KSiF5 (Imm2) | ML-r2SCAN | hole effective mass m<sub>h</sub>* 12.1 m_e
PbHf<sub>0.75</sub>Ti<sub>0.25</sub>O<sub>3</sub>/Sr<sub>0.5</sub>Pb<sub>0.5</sub>SnO<sub>3</sub> heterojunction on GdScO<sub>3</sub>(001) | an ML model of a dielectric-dependent hybrid+SOC (remark: this method failed a lab check) | conduction-band offset (Sr<sub>0.5</sub>Pb<sub>0.5</sub>SnO<sub>3</sub> minus PbHf<sub>0.75</sub>Ti<sub>0.25</sub>O<sub>3</sub>) -0.20 eV
LiN<sub>3</sub>·H<sub>2</sub>O (P6<sub>3</sub>/mcm), (10-10) slab | ML-r2SCAN | surface formation energy 0.21 J m⁻²
TiAl2Si (Pmma), (111) surface | ML-r2SCAN+rVV10 | electron work function 4.25 eV
CuAuP (Pmmn), (0 0 1) slab | ML-RPBE | RPBE-calculated chlorine adsorption energy ΔE_Cl* -0.20 eV
InP/In<sub>0.25</sub>Al<sub>0.75</sub>Sb heterojunction on In<sub>0.5</sub>Al<sub>0.5</sub>Sb(001) | ML-HSE06+SOC (remark: this method failed a lab check) | valence-band offset (InP minus In<sub>0.25</sub>Al<sub>0.75</sub>Sb) -0.29 eV
SnHf<sub>2</sub>C (P6<sub>3</sub>/mmc) | ML-r2SCAN | estimated E<sub>gap</sub> 0.00 eV
a-SiO<sub>2</sub>–MgO–Ta<sub>2</sub>O<sub>5</sub> (51.6 mol% SiO<sub>2</sub>, 38.5 mol% MgO, 9.9 mol% Ta<sub>2</sub>O<sub>5</sub>) | an ML model of a learned potential | ρ 3.69 g cm⁻³
Y2N (Pmmn) | ML-r2SCAN | G 46.4 GPa
CuMg<sub>2</sub>Li (P6<sub>3</sub>/mmc) | ML-PBEsol | electron-phonon resistivity at 300 K 7.5 uOhm cm
a-MgO–SiO<sub>2</sub>–Al<sub>2</sub>O<sub>3</sub> (72 mol% MgO, 20.4 mol% SiO<sub>2</sub>, 7.5 mol% Al<sub>2</sub>O<sub>3</sub>) | ML-r2SCAN (remark: a learned potential made the glass) | E<sub>form</sub> -2.92 eV atom⁻¹
NbCs<sub>3</sub>O<sub>4</sub> (P6<sub>3</sub>mc), (11-20) slab | ML-r2SCAN | surface formation energy 0.20 J m⁻²
tetragonal BaMoO<sub>4</sub>(001) with a cubic PtAl(100) overlayer | ML-r2SCAN+rVV10 (remark: this method failed a lab check) | W<sub>sep</sub> 0.92 J m⁻²
Pd<sub>3</sub>NiAs<sub>8</sub> (Pmmm) | ML-r2SCAN | G 57 GPa
Cmcm BaPdS2(110) on R-3m CdCN2(01-12) | ML-r2SCAN+rVV10 with HSE06 band edges | valence-band offset (BaPdS<sub>2</sub> minus CdCN<sub>2</sub>) 0.73 eV
CsInICl (R3m) | ML-r2SCAN+rVV10 | hole effective mass m<sub>h</sub>* 1.47 m_e